Learned estimates of DFT results (not simulated directly).

ML-r²SCAN run on Y2Rh3AuGa4 (P-4m2) finished: lowest unscreened intraband plasma energy over electric-field directions = 3.4 eV
ML-r²SCAN run on Ca3Fe2P3 (Cmcm) finished: lowest unscreened intraband plasma energy over electric-field directions = 0.8 eV